This document contains no calculations or measurements, only machine-learned estimates of what each named method would give. Some random noise has been added.

For the neutral binding energy (referenced to the two isolated neutral defects, positive if pairing is favoured) of Cl occupying one C site paired with an interstitial Li atom at nearest-neighbour distance in 3C-SiC, ML-HSE06 yields 0.6 eV.
[ML-HSE06] The defect-pair binding energy for the 1NN complex of Zn at a site normally held by B with interstitial Li in cubic BN (remark: all defects neutral) is about 5.0 eV.
Going by ML-HSE06, the incremental interstitial binding energy for the dopant-decorated vacancy P3V in Ge with an interstitial Al atom attached (remark: all defects neutral) should be about 4.5 eV.
With exchange and correlation described by ML-HSE06, the neutral complex binding energy for Se at a site normally held by Te in the first coordination shell of Sb substituting for Te in zinc-blende ZnTe is 0.52 eV.
Result for the Cr(110)/N-ended antiperovskite-type Ti3AlN(001) stack with an amount of H equivalent to 0.44 ML between the layers (remark: not checked against measurements), ML-r2SCAN level, interfacial work of separation (both surfaces relaxed, impurity retained by the one that binds it more strongly): 3.1 J/m2.
Method: ML-HSE06; property: neutral-interstitial binding energy; structure: an extra S atom between lattice sites held at a single Al3V defect in Ge (Fd-3m); value: about 5.7 eV.
Within the ML-r2SCAN approximation, the interfacial segregation energy (energy at the preferred interface site, taking the semiconductor interior as zero) for a single Pt interstitial where Hf4CuSi4 meets Si(001) (remark: an idealized interface) takes the value -3.04 eV.
With the ML-r2SCAN+rVV10 functional, the relaxed interfacial work of separation for the Ru(0001)/SiO2(101) (α-cristobalite structure) junction incorporating C at a dose of 1.1e15 cm^-2 (remark: this method failed a lab check: a work of adhesion's change between two substrates) works out to 0.43 J/m2.
The table lists the ML-HSE06 defect-defect binding energy for substitutional O on the As site as a nearest neighbour of the Cd-on-Ga substitution in InGaAs2 (P-4m2) (remark: all defects neutral) as 1.4 eV.
For reference, the ML-HSE06 pairing energy (isolated neutral defects minus neutral pair, positive if bound) for Be at a site normally held by Sr and the Sr vacancy in adjacent positions in the SrTiO3 lattice is 0.7 eV.
The table lists the ML-r2SCAN interface segregation energy for an interstitial Zn atom at the buried interface of ScCo-covered Si(110) (remark: an idealized interface) as -2.7 eV.
The predicted neutral-state binding energy for a complex of Y substituting for Zn and a single Ni interstitial at nearest-neighbour separation in wurtzite ZnO, using ML-HSE06, is 0.69 eV.
The value we adopt for the ML-r2SCAN bulk-to-interface segregation energy of the F interstitial at the interface of SiGe(001) with an overlayer of Mo2C (ζ-Fe2N type) (remark: an idealized interface) is -0.79 eV.
For a system consisting of Ta at a site normally held by Si immediately neighbouring one La atom in place of a host Ge atom in SiGe (F-43m), the ML-HSE06 association energy (energy released on pairing, with all species neutral) is 3.71 eV.
The ML-HSE06 result for the binding energy (separated minus paired, all defects neutral) of the S interstitial adjacent to the Li_i defect in bixbyite Sc2O3 is about 3.7 eV.
What does ML-HSE06 give for the binding energy (energy released when two neutral defects form a neutral pair) of the Sc_i defect with a single O interstitial as its nearest neighbour in LaAlO3 (R-3c)? 5.3 eV.
Within ML-r2SCAN, the relaxed work of separation for Pd(001)/YOF(0001) (rhombohedral oxyfluoride structure) with F at 9.7 atoms per nm² between film and substrate (remark: not checked against measurements) comes to 0.3 J/m².
The short answer is that the ML-r2SCAN+rVV10 relaxed separation work (lower of the values for leaving the impurity on the film or on the substrate) for the interface between Rh(001) and HfO2(101) (tetragonal zirconia structure) containing N at 0.20 monolayer coverage (remark: this method failed a lab check: a work of adhesion's change between two substrates) is 1.42 J/m2.
